{"formula": "LaAsTe(001) [Pnma]/AgCd2GaS4(010) [Pmn21] heterojunction", "xc": "ML-r2SCAN+rVV10 with HSE06 band edges", "ΔEv (LaAsTe relative to AgCd2GaS4) [eV]": 1.6}
{"formula": "AlGaN2(10-10) contacted by tungsten diboride", "xc": "ML-r2SCAN meta-GGA", "areal energy density of the interface [J/m²]": 2.0}
{"formula": "I4InNaTl2", "sg": "P2/m", "xc": "ML-r2SCAN+rVV10", "effective mass of a hole (m*h) [m_e]": 0.4}
{"formula": "AlTaO4", "sg": "Pbcn", "case": "Si on Al's site", "xc": "an ML model of the study of a defect (r2SCAN, against HSE06's band edges)", "remark": "further charges may be stable", "ΔHf of the defect at EF = E_VBM + Eg/2 in its most favorable growth limit [eV]": -0.8}
{"formula": "Fm-3m Pd(100) on Fm-3m Au(111), fit 2", "xc": "ML-r2SCAN+rVV10", "remark": "this method failed a lab check", "work of separation [J/m²]": 3.1}
{"formula": "AgNi2O6Sb", "sg": "R3", "xc": "ML-r2SCAN+U", "predicted Eg [eV]": 0.3}
{"formula": "Cs2F9Mg3Rb", "sg": "R-3m", "xc": "ML-HSE06 hybrid DFT", "high-frequency dielectric constant ε∞": 2.1}
{"formula": "AgGeSiN3", "sg": "Cm", "case": "N vacancy", "xc": "ML-r2SCAN with HSE06 band edges", "remark": "further charges may be stable", "ε(−1/0) − Ev [eV]": 1.7}